Surrogate-model predictions

Formula, Space group, Case, Method, Remark, Result
4H-SiC, P63mc, Cl_Si substitution paired with a P_Si substitution, estimated HSE06, shallow levels aren't counted, transition level above valence band (-1/-2) 3.09 eV
ZnO, -, "Ba substituting Zn and migrating via a Zn vacancy carrying total charge -2, wurtzite", ML-predicted HSE06, -, migration barrier 1.64 eV
β-Ga2O3, C2/m, complex of a vanadium interstitial and an O-site vacancy, ML-predicted HSE, shallow levels aren't counted, E(4+/5+) - E_VBM 1.42 eV
"Hf0.5Zr0.5O2 in hafnia's polar orthorhombic form, with Hf and Zr in alternate (001) planes", -, substitutional Cu on the Hf site immediately neighbouring a single Ca atom replacing Zr, ML-predicted HSE06, -, binding energy in the neutral charge state 1.19 eV
α-SnO, P4/nmm, Fe on Sn's site next to Zr on Sn's site, ML-HSE06, -, binding energy (positive if they attract) (between neutral defects) 0.12 eV
wurtzite AlN, -, "nearest-neighbor pair of an extra, interstitial H atom and Ga replacing an Al atom", surrogate HSE06, -, binding energy (attraction positive) for Ga_Al(0) + H_i(+1) → Ga_Al–H_i(+1) 0.16 eV
zinc-blende GaAs, -, interstitial Mn and Te at a site normally held by As on neighbouring sites, ML-HSE06, shallow levels aren't counted, transition level above valence band (+2/+1) 0.55 eV
bixbyite In2O3, Ia-3, "Ca on In's site next to interstitial vanadium (V, which isn't a vacancy)", ML-HSE06 hybrid DFT, -, pair binding energy for EF = Ev + Eg/2 (> 0 is attractive) 1.64 eV
monoclinic ZrO2, -, complex of Ti on the Zr site and a C_i interstitial, surrogate HSE06, -, binding energy in the neutral charge state 0.88 eV
ZnS, F-43m, "migration of interstitial platinum, zinc-blende, charge +1", ML-predicted r2SCAN, -, migration enthalpy 0.48 eV
SrTiO3, -, "interstitially diffusing As [+1], tetragonal", ML-estimated HSE06, -, long-range migration barrier 1.09 eV
carbon (C), Fd-3m, H interstitial next to the vanadium interstitial, ML-predicted HSE06, -, binding energy Eb (energy released on pairing) for (H_i–vanadium_i)⁺¹ formed from H_i⁰ + vanadium_i⁺¹ 2.91 eV
CaF2, Fm-3m, "interstitially diffusing Si with charge -2, fluorite-type", ML-r2SCAN, -, long-range migration barrier 1.02 eV
2H-WSe2, P63/mmc, S substituting for Se paired with a single Be atom replacing W at nearest-neighbour distance, ML-estimated HSE06, shallow levels aren't counted, thermodynamic -3/-4 level above the valence band 1.44 eV
θ-Al2O3, -, nearest-neighbour configuration of the As-on-O substitution and one Mg atom in place of a host Al atom, surrogate HSE06, shallow levels aren't counted, charge transition level (-1/-2) below the conduction band minimum 2.54 eV
Al, -, "vacancy-assisted Cu on Al sites (with V_Al), fcc", ML-r2SCAN, -, migration enthalpy 0.78 eV
InGaZnO4, P2/m, "nearest-neighbour configuration of N occupying one O site and Ba at a site normally held by In, an ordered alloy", ML-estimated HSE06, -, binding energy (positive if they attract) (Fermi level at the conduction band's bottom) -0.83 eV
bulk hexagonal BN, -, F on N's site next to Si on B's site, ML-estimated HSE06, shallow levels aren't counted, thermodynamic charge transition level (+3/+1) from the valence band 0.61 eV
diamond cubic Si, Fd-3m, nearest-neighbour configuration of the B-on-Si substitution and As on the Si sublattice, estimated HSE06, -, binding energy for E_F pinned at the conduction band's bottom 0.37 eV
CuAu-I ordered InGaAs2, P-4m2, "interstitial Li atom with a vacant In site as its nearest neighbour, an ordered alloy", estimated HSE06, shallow levels aren't counted, thermodynamic -1/-2 level above the valence band 0.57 eV
orthorhombic Si2N2O, -, one N atom in place of a host O atom immediately neighbouring one Ca atom in place of a host Si atom, ML-estimated HSE06, shallow levels aren't counted, E(0/-1) − E_VBM 2.03 eV
2H-WS2, P63/mmc, Ge on W's site next to Ta on W's site, surrogate HSE06, -, pair binding energy (Ge_W(0) + Ta_W(-1) → Ge_W–Ta_W(-1)) -0.07 eV
zinc-blende InP, -, Cd_In-Ga_P complex, surrogate HSE06, shallow levels aren't counted, location of ε(0/-1) above the valence band edge 1 eV
zinc-blende GaP, -, Sn on Ga's site next to Te on P's site, ML-estimated HSE06, -, association energy for Sn_Ga(+1) + Te_P(+1) + 2 e⁻ → Sn_Ga–Te_P(0) -0.24 eV